Machine-learning estimates, not calculations

{"compound": "quartz (SiO2)", "space_group": "P3221", "system": "C_O-O_i", "method": "ML-HSE06", "complex binding energy for C_O⁺ + O_i⁰ ⇌ (C_O-O_i)⁺ (positive if bound) [eV]": 5.59}
{"compound": "HfO2", "space_group": "Pca21", "system": "Ca on Hf's site next to Si on Hf's site", "method": "ML-estimated HSE06", "complex binding energy for Ca_Hf²⁻ + Si_Hf²⁻ ⇌ (Ca_Hf-Si_Hf)⁴⁻ (positive if bound) [eV]": -0.23}
{"compound": "HfZrO4", "space_group": "Pc", "system": "Be on Hf's site next to Ga on O's site, an ordered alloy", "method": "surrogate HSE06", "complex binding energy for Be_Hf⁻ + Ga_O⁵⁺ ⇌ (Be_Hf-Ga_O)⁴⁺ (positive if bound) [eV]": 3.75}
{"compound": "InGaZnO4", "space_group": "P2/m", "system": "Ge on Ga's site next to W on In's site, an ordered alloy", "method": "ML-predicted HSE06", "complex binding energy for Fermi energy at mid-gap (positive if bound) [eV]": -0.83}
{"compound": "zincblende InP", "system": "Ti_In-Zr_In", "method": "ML-estimated HSE06", "complex binding energy for Ti_In⁰ + Zr_In⁺ ⇌ (Ti_In-Zr_In)⁺ (positive if bound) [eV]": 0.01}
{"compound": "rutile (TiO2)", "system": "Nb_Ti-P_O", "method": "surrogate HSE06", "complex binding energy for Nb_Ti⁺ + P_O⁷⁺ ⇌ (Nb_Ti-P_O)⁸⁺ (positive if bound) [eV]": -0.1}
{"compound": "beta-Ga2O3", "space_group": "C2/m", "system": "Ti_Ga-Li_i", "method": "surrogate HSE06", "complex binding energy for Ti_Ga⁰ + Li_i⁺ ⇌ (Ti_Ga-Li_i)⁺ (positive if bound) [eV]": 0.03}
{"compound": "zinc-blende GaAs", "space_group": "F-43m", "system": "As on Ga's site next to Cl on As's site", "method": "ML-predicted HSE06", "complex binding energy for Fermi energy at the conduction band edge (positive if bound) [eV]": 1.48}